Rough figures, taken from calculations and perturbed at random.

In the case of a nearest-neighbor Ga_Si–Be_Si pair in 4H-carborundum (No. 186), the association energy for (Be_Si–Ga_Si) (q = 0) formed from Be_Si (q = 0) + Ga_Si (q = 0) (isolated defects minus complex) from approximate HSE06 hybrid DFT is about 0.4 eV.
Q: What is the approximate HSE06 hybrid DFT association energy for EF at the CBM (isolated defects minus complex) for F on O's site next to a vacancy of Ga in beta-Ga2O3 (C2/m) (remark: v_Ga can rearrange into a lower defect)? A: about 2.11 eV.
Within approximate PBE0, the association energy for (Y_Hf–V_O) (q = -2) formed from Y_Hf (q = -1) + V_O (q = -1) (isolated defects minus complex) for a nearest-neighbor V_O–Y_Hf pair in monoclinic hafnium(IV) oxide comes to -0.66 eV.
Q: What is the approximate HSE06 hybrid DFT association energy for (C_O–Ti_Ga) (q = +1) formed from C_O (q = 0) + Ti_Ga (q = +1) (isolated defects minus complex) for a nearest-neighbor Ti_Ga–C_O pair in β-gallium sesquioxide (No. 12)? A: about 0.29 eV.
The approximate HSE06 hybrid DFT result for the association energy for EF at midgap (isolated defects minus complex) of a nearest-neighbor H_i–F_i pair in monoclinic hafnium(IV) oxide (No. 14) (remark: F_i–H_i can rearrange into a lower defect; F_i can rearrange into a lower defect) is about 0.66 eV.
